Estimates, from a fitted model

The standard ML-estimated room-temperature thermal conductivity of Al₈GeS₁₃ is 0.010 W/(cm K).